Estimates, from a fitted model

Each compound, then its ML-estimated a-axis lattice constant [Angstrom]
YbAgPd (P-62m, No. 189) | 6.7
Bi2MgTb2 (P4/mbm, No. 127) | 7.6
CrLa0.73O6Sr1.27W (Fm-3m, No. 225) | 6.06
Li7BrN2 (F-43m, No. 216) | 6.14
Ba3Ge4Si3SO12 (P-43n, No. 218) | 9.9
MgTmFeCuS5 (P4mm) | 5.77
Ca4Sb3 (I-43d) | 9.6
GdPRh (P-62m, No. 189) | 5.38
In2Co5P (I4/mcm, No. 140) | 6.27
Zr2MnN (P63/mmc) | 3.75
KCr(TeO4)2 (P-3, No. 147) | 6.9
ZrTaSi (I4/mmm, No. 139) | 3.85
Hf0.05Sc0.95AgAl (P63/mmc, No. 194) | 6.5
NaGeAs (P63mc) | 3.81
K4HN (I41/a) | 8.3
Ba3NbCo3(GeO7)2 (P321, No. 150) | 8.1
Ca3Ga2H12O12 (Ia-3d) | 9.5
TbAl4S12Cu3 (Im-3, No. 204) | 9.3
Cu2CdGe0.14Sn0.86Se4 (I-42m, No. 121) | 5.83
Cs3Re2Br10O (I4/mmm) | 9.8
NiMoO3 (R-3c, No. 167) | 4.84
LiAl0.79Zn0.21 (Fd-3m, No. 227) | 6.7
Tb0.16Bi3.84Te3Se3I0.011 (R-3m) | 4.22
YbPtAs (P63/mmc, No. 194) | 4.79
Ce2NiAl8 (P4/mmm, No. 123) | 4.56
Pd2RhMg4Ge2 (I4/mmm, No. 139) | 8.1
DyCr2Pt5 (I4/mmm, No. 139) | 3.89
K2PdBr3.4Cl0.6 (P4/mmm, No. 123) | 7.2
Ba2AsCl (R-3m) | 4.76
CeNi4Rh (P6/mmm) | 4.86
NaInGe (P4/nmm, No. 129) | 4.49
TeSb (Pm-3m, No. 221) | 4.10